Output of a DFT surrogate for materials that may not exist (not first-principles results)

Calculations on the interface between crystalline Nb3Ir and a-Al2O3, interfacial oxygen 2 nm⁻² with ML-r2SCAN (remark: a learned potential made the glass) yield an unrelaxed interfacial separation energy per unit area of 2.9 J/m^2.
Calculations on the tetragonal Ba3In2O6(001)/tetragonal NbP(001) interface with ML-r²SCAN+rVV10 (remark: this method failed a lab check) yield a work of separation W_sep of 2.3 J/m^2.
With ML-r²SCAN+rVV10 with HSE06 band edges, we obtain for Fm-3m Cu(110) on P4/nmm LiOH(001) (remark: this method failed a lab check) an electron injection barrier of 2.1 eV.
Calculations on CoP3 (cobalt phosphide) (P-43m) with ML-r2SCAN yield a predicted E_gap of 0.0 eV.
Calculations on Dy5Sb4Rh3F18 (C2) with ML-r²SCAN+rVV10 yield an E_f of -3.2 eV atom⁻¹.
With ML-r2SCAN, we obtain for VPdP (vanadium palladium phosphide) (P-62m) a predicted E_gap of 0.0 eV.
Calculations on amorphous Ba48Co28K24 oxide with ML-r²SCAN+rVV10 (remark: a learned potential made the glass) yield a ΔE_form of -2.3 eV atom⁻¹.
With ML-r²SCAN+rVV10 with HSE06 band edges, we obtain for the Sr_Te defect in SrTe (strontium telluride) (P63mc) (remark: further charges may be stable) a (0/1+) level relative to the valence band maximum of 2.3 eV.
Calculations on a (100)-oriented surface of KCr(SO4)2 (C2/m) (from the bulk band edges) with ML-r²SCAN+U yield an IP of 8.5 eV.
Calculations on NiGe on 3C-SiC(110) with ML-r2SCAN yield an interfacial energy of 2.2 J/m^2.
Calculations on GaAs/InAs1−xPx (x = 0.9375), strained to GaAs (001) with ML-HSE06+SOC (remark: this method failed a lab check) yield a conduction band discontinuity ΔEc (positive if higher in the second layer) of -0.2 eV.
With ML-r²SCAN with HSE06's shift, we obtain for non-crystalline BiZrOx (Bi:Zr = 54:46) (remark: a learned potential made the glass; this method failed a lab check) a predicted Tauc gap energy ET of 3.5 eV.